Values estimated by a neural network for known or invented materials

amorphous Al2O3 with a crystalline MoWC2 metal gate, with 4.5 interfacial O atoms per nm²
functional: ML-DFT-r2SCAN
remark: a learned potential made the glass; this method failed a lab check
effective work function: 4.64 eV